Output of a DFT surrogate for materials that may not exist.

| Formula | Space group | System | Method | Remark | Result |
|---|---|---|---|---|---|
| Co6SnSi | Imm2 | - | ML-r2SCAN meta-GGA | - | mean atomic volume 11.9 Å^3/atom |
| Fe2P-type dinickel phosphide | - | - | ML-r2SCAN+rVV10 | - | maximum on-site magnetic moment 0.189 μB |
| NaMgAlB26C6P20 | P312 | neutral P vacancy | ML-r2SCAN meta-GGA | - | total magnetic moment change ΔM upon vacancy formation 0.195 μB |
| Ni2La2O5 | C2/m | - | ML-r2SCAN meta-GGA | - | elastic tensor component C11 215 GPa |
| SnLi4Se4 | Pnma | temperature: 300 K | ML-r2SCAN meta-GGA | - | wave-like tunneling share of κ_L in percent 17.7 |
| V4Ta3Ti | P4/mmm | - | ML-r2SCAN meta-GGA | - | universal anisotropy factor A_U 0.098 |
| ZnS0.125Se0.875/In0.0625Al0.9375P0.625Sb0.375 heterojunction, strained to ZnSe (110) | - | - | ML-HSE06 with spin–orbit coupling | - | estimated band gap E_g of ZnS0.125Se0.875 2.38 eV |
| CrAl2Mg2Na6PoO12 | C2 | - | ML-r2SCAN meta-GGA | - | E_coh 4.62 eV atom⁻¹ |
| KAsClF3 | P3 | - | ML-r2SCAN meta-GGA | - | ∂E_g/∂p -31 meV/GPa |
| Sr2PtLa | P4/nmm | - | ML-r2SCAN+rVV10 | - | R at the reflectance dip 25.6 % |
| SnF4(001)/SrWO4(101) | - | - | ML-r2SCAN+rVV10 with HSE06 band edges | - | conduction band offset ΔE_c (positive if lower in SrWO4) -4.73 eV |
| Mg2Mn2Ga2GeRh2 | C2 | - | ML-r2SCAN meta-GGA | - | imaginary part of the interband dielectric function at 2 eV 20.3 |
| MoMgO3 | P-1 | - | ML-HSE06, on the structure from r2SCAN+U, of the electrons alone, at long wavelengths | - | real part of the refractive index 2.38 |
| Pb3Sm2O3N4 | P-421m | - | ML-r2SCAN meta-GGA | - | electron Fröhlich parameter α_e 0.74 |
| Pt9Sm7Ba3 | I4/mmm | - | ML-r2SCAN meta-GGA | - | elastic tensor component C13 51 GPa |
| Zn2Tl2F7 | Cm | - | ML-r2SCAN+U | - | D_calc 6.88 g cm⁻³ |
| SnRh2Mg2 | C2/m | - | ML-r2SCAN meta-GGA | - | binding energy per atom relative to free atoms (SOC included) 3.86 eV atom⁻¹ |
| Mg3In6BPd3Pt8 | P1 | - | ML-r2SCAN meta-GGA | - | characteristic Debye temperature Θ 239 K |
| HgCd2Te5 | F-43m | - | ML-r2SCAN+rVV10 and r2SCAN | - | largest energy harvesting figure of merit e_31,f²/ε 0.18 GPa |
| VW6N12 | I4/mmm | - | ML-r2SCAN meta-GGA | - | modulus of elasticity in tension 372 GPa |
| Zn(0001)–YF3(001) (β-YF3 structure) interface | - | - | ML-r2SCAN+rVV10 | this method failed a lab check | equilibrium contact angle 103 degrees |
| Ga2Mg2Ca | I4/mmm | - | ML-r2SCAN meta-GGA | - | imaginary part of the interband dielectric function at 3 eV 9.7 |
| Al3Ru2Sr2 | C2/m | - | ML-r2SCAN meta-GGA | - | reflectance at 633 nm 51.5 % |
| CoMgBaN2 | C2/m | - | ML-r2SCAN shifted to the HSE06 gap | - | index of refraction n for 589 nm light 3.19 |